Learned estimates of DFT results for known or invented materials (not calculations).

β-Al0.75In0.5Ga0.75O3/β-Al1.5Ga0.5O3 on β-Al1.5In0.25Ga0.25O3(001) by an ML model of a dielectric-dependent hybrid + spin-orbit coupling (remark: this method failed a lab check) => conduction-band offset (second layer minus the first layer) 1.36 eV
interface of β-Ga1.5Al0.5O3 with β-Al0.5In0.25Ga1.25O3, strained to β-Al0.75Ga1.25O3 (010) by an ML model of a dielectric-dependent hybrid + spin-orbit coupling (remark: this method failed a lab check) => conduction-band offset (second layer minus the first layer) -0.31 eV
interface of LaSc0.25Al0.75O3 with Pb0.5Sr0.5TiO3, strained to SrTiO3 (001) by an ML model of a dielectric-dependent hybrid + spin-orbit coupling (remark: this method failed a lab check) => conduction-band offset (second layer minus the first layer) -2.48 eV
interface of β-In0.5Al0.5GaO3 with β-Ga0.5Al1.5O3, strained to β-AlIn0.25Ga0.75O3 (010) by an ML model of a dielectric-dependent hybrid + spin-orbit coupling (remark: this method failed a lab check) => conduction-band offset (second layer minus the first layer) 1.64 eV
interface of Pb0.5Sr0.5HfO3 with SrHf0.25Zr0.75O3, strained to BaSn0.5Ge0.5O3 (001) by an ML model of a dielectric-dependent hybrid + spin-orbit coupling (remark: this method failed a lab check) => conduction-band offset (second layer minus the first layer) 0.62 eV
KTa0.75Nb0.25O3/Ba0.5Sr0.5ZrO3 on PbSn0.75Ti0.25O3(001) by an ML model of a dielectric-dependent hybrid + spin-orbit coupling (remark: this method failed a lab check) => conduction-band offset (second layer minus the first layer) 1.79 eV
β-AlGaO3/β-In0.5Ga1.5O3 on β-Al0.75Ga1.25O3(−201) by an ML model of a dielectric-dependent hybrid + spin-orbit coupling (remark: this method failed a lab check) => conduction-band offset (second layer minus the first layer) -1.16 eV
interface of NaSbO3 with LaGa0.5Al0.5O3, strained to LaScO3 (001) by an ML model of a dielectric-dependent hybrid + spin-orbit coupling (remark: this method failed a lab check) => conduction-band offset (second layer minus the first layer) 3.10 eV
interface of β-Al0.25In0.25Ga1.5O3 with β-Ga1.5Al0.5O3, strained to β-AlGaO3 (010) by an ML model of a dielectric-dependent hybrid + spin-orbit coupling (remark: this method failed a lab check) => conduction-band offset (second layer minus the first layer) 0.57 eV
interface of KNbO3 with La0.5Bi0.5In0.5Y0.5O3, strained to KTaO3 (001) by an ML model of a dielectric-dependent hybrid + spin-orbit coupling (remark: this method failed a lab check) => conduction-band offset (second layer minus the first layer) 2.00 eV
interface of SrSnO3 with Pb0.5Sr0.5SnO3, strained to KNbO3 (001) by an ML model of a dielectric-dependent hybrid + spin-orbit coupling (remark: this method failed a lab check) => conduction-band offset (second layer minus the first layer) 0.10 eV
interface of Ba0.5Ca0.5Zr0.75Ge0.25O3 with Na0.5K0.5TaO3, strained to LaGaO3 (001) by an ML model of a dielectric-dependent hybrid + spin-orbit coupling (remark: this method failed a lab check) => conduction-band offset (second layer minus the first layer) -1.74 eV